Estimates, from a fitted model

Columns: ML-estimated forbidden gap [eV]; ML-estimated nanoindentation hardness [gigapascals]
MnNaC3O3 [R-3, rhombohedral] | 2.9 3.17
BaAl2S4 (barium aluminum sulfide) | 5.0 2.39
YBi1.97Sb0.03ClO4 | 2.4 3.29
Ba3V2Ru4O16 | 0.9 6.0
Sr3InS4Cl0.97Br0.03 [I4/mcm, tetragonal] | 3.4 2.35
Ca10Al3Cl3O13 | 6.2 5.3
MoS0.008Se1.82Te0.152 | 1.4 3.54
La4GaInS9 (lanthanum gallium indium sulfide) | 2.7 3.51
Na6CdSe4 (sodium cadmium selenide) | 2.5 0.95
RbGe0.4C1.6N3 | 4.4 2.86
AuS2N2Cl5Se | 2.3 0.84
Cd0.5In2.25Ag0.24Cu0.01Te4 | 0.74 1.46
CuB2Te4 | 1.1 4.38
Cd2Na2S3 (cadmium sodium sulfide) | 2.7 1.05
PbSn1.8In4.2Te10 | 0.61 1.21
RbCe0.95La0.05O2 (rubidium cerium lanthanum oxide) | 3.1 4.58